Estimates, from a fitted model

Columns: ML-estimated room-temperature thermal conductivity [W/(m K)]; ML-estimated Debye characteristic temperature [kelvin]
Bi12 Ce1 Os4 is 0.98 164
Dy1 Te3 Y1 is 1.01 196
Nd2Zr3ZnO10 is 1.62 473
GeNi8S6 is 7.2 364
KY(TeO4)2 is 2.89 357
B3 Er1 O10 Sr4 is 1.56 409
Hg1 S3 Zr1 is 1.24 206
Mg3GaSn3As7 is 3.33 267